Within ML-r²SCAN+rVV10, dilute substitutional B in orthorhombic Pb (Cmce) is found to have a heat of solution ΔH_sol from the pure element of 2.2 eV.
Within ML-DFT-r2SCAN, Ta as a dilute alloying solute in fcc Cu is found to have a heat of solution ΔH_sol from the pure element of 1.4 eV.
Sr as a dilute alloying solute in rhombohedral Bi (R-3m) was studied in ML-r²SCAN+rVV10, where its heat of solution ΔH_sol from the pure element equals -1.2 eV.
Within ML-DFT-r2SCAN, V as a dilute alloying solute in cubic Co (Fm-3m) is found to have a heat of solution ΔH_sol from the pure element of -0.4 eV.